Estimates, from a fitted model

ML-estimated band gap energy [eV]:
PrIn₃Se₆, 1.0
Sr3Yb2CdSe7, 2.0
K₃MgTa₂O₁₂, 4.3
Cu7O0.3Ge0.7Te5I, 0.76
K₂CdSnS₁.₂Se₂.₈, 2.4
Ca₃CrB₂N₅, 2.4
Zn₂Si₃O₈, 6.2
Cs₃BiAs₂S₈, 1.8
C2/c AsRbS2, 2.4
Al0.27Ga0.73PO4, 7.0
TlLu(PS₃)₂, 2.6
monoclinic KSnAsSe₄ (#14), 1.6
CuCd₃As₂Cl₃, 1.7
monoclinic Cs₀.₀₈In₀.₉₂I₃ (#14), 2.5
ZnO₀.₈₅Te₀.₁₅, 2.0
Sc4ZnCo2Se10, 0.9
ZnPt₂(PTe₃)₂, 0.58
CuZn(CN)₄, 4.3
tetragonal H₂CaV₄O₁₂ (#125), 2.8
Al₀.₃Ga₀.₇AgO₂, 2.6
Na3.8Cu0.2MoO5, 2.5
ClNO₂, 3.6
Sb₁.₈₄Cu₀.₁₆S₃, 1.3
La₄Fe(SbO₅)₂, 1.7
MnGa2PbS5, 2.4
SmV₂GaO₈, 3.1
orthorhombic KLa₇Se₁₁ (#64), 2.1
BaCe₂PdO₅, 2.2
rhombohedral As₂SnS₆ (#146), 2.1
KGa0.25Fe1.75BiO5, 2.0
Li₃Ca₂H₃S₃O₁₄, 7.9
CsPbI0.6Br2.4, 2.3